Surrogate-model predictions

ML-estimated r2SCAN+rVV10 predicts that P4/mmm Ba2Nb5O9(001) on Cmcm Y3Ge4(001) has a work of separation of 1.48 J/m².

ML-estimated r2SCAN+rVV10 predicts that I4/mmm TiAl3(001) on Pm-3n Mo3Si(100) has a work of separation of 3.74 J/m².